# Surrogate-model predictions for known or invented materials (not calculations)

compound  method  remark  W_sep [J m-2]
Mg(0001)/MgAl2O4(001)  ML-r²SCAN+rVV10  this method failed a lab check  0.46
Re(0001)/rutile-type SiO2(100)  ML-r²SCAN+rVV10  this method failed a lab check  0.57
CuPd(110)/WB(112)  ML-r²SCAN+rVV10  this method failed a lab check  3.83
Al3Sc(111)/NiSi2(111)  ML-r²SCAN+rVV10  this method failed a lab check  2.20
Tl(0001)/ScN(001)  ML-r²SCAN+rVV10  this method failed a lab check  0.72
Pb(111)/Al-terminated Ti2AlC(0001)  ML-r²SCAN+rVV10  this method failed a lab check  1.23
Bi(0001)/Pd2Si(0001)  ML-r²SCAN+rVV10  this method failed a lab check  1.20
Pb(111) on CaTiO3(001) (orthorhombic perovskite structure)  ML-r²SCAN+rVV10  this method failed a lab check  0.48
Ni(111) on N-ended Ta2N(0001) (ε-Fe2N structure)  ML-r²SCAN+rVV10  this method failed a lab check  2.76
Cu(111)/LaScO3(001)  ML-r²SCAN+rVV10  this method failed a lab check  1.18
Nb(110)/WO3(010)  ML-r²SCAN+rVV10  this method failed a lab check  2.61
Ir(001) on B-ended HfB2(0001) (aluminium diboride structure)  ML-r²SCAN+rVV10  this method failed a lab check  5.67
Mg(0001)/Hf-terminated SrHfO3(101)  ML-r²SCAN+rVV10  this method failed a lab check  0.94
Co(0001)/Ti-terminated Ti2AlN(0001)  ML-r²SCAN+rVV10  this method failed a lab check  5.30
Na(110)/OsB2(110)  ML-r²SCAN+rVV10  this method failed a lab check  1.80
Ag(111) on NaTaO3(001) (orthorhombic perovskite structure)  ML-r²SCAN+rVV10  this method failed a lab check  0.59